# Learned estimates of DFT results for materials that may not exist (not first-principles results)

C15H10CsNO4 [P21, no. 4] by ML-DFT-r2SCAN -> r2SCAN-calculated gap in the absence of spin-orbit effects 2.36 eV